Approximate values from a learned model for known or invented materials

Compound	Symmetry	Theory	Result
rhombohedral Zn16RhSc2	R3m	ML-DFT-r2SCAN	cohesive energy 2.21 eV/atom
monoclinic Cu2Ca3P4	C2/m	ML-DFT-r2SCAN	daylight through a 10 nm film 37.8 %